# Properties predicted by machine learning for possibly hypothetical materials (not calculations)

crystal & symmetry & method & bulk modulus [GPa] \\
\hline
BaMg$_{6}$Pa$_{3}$Ga$_{3}$Tc$_{2}$ & No. 107 & ML-r²SCAN & 61 \\
ScNi$_{2}$Ge$_{2}$Cu & No. 139 & ML-r²SCAN & 139 \\
AgAl$_{2}$Mo$_{3}$O$_{12}$ & No. 2 & ML-r2SCAN+U & 57 \\
ScNbGa$_{2}$ & No. 139 & ML-LDA & 127 \\